Estimates, from a fitted model

ML-estimated bandgap [eV]
NdSbSe4 | 1.1
orthorhombic In2O2SrTe2 (No. 66) | 1.9
CsHg0.5Cd0.5As | 0.40
Br6GeRb2 | 2.4
Sc0.85La0.15Al3C3 | 1.1
AgAl4GaS8 | 3.4
I2O11PbV2 | 2.3
Ce2NCl2.85Br0.15 | 3.3